Surrogate-model predictions for possibly hypothetical materials:

ML-HSE run on (131) wurtzite-derived Mg2PN3 surface, from the bulk band edges finished: ionization potential = 5.54 eV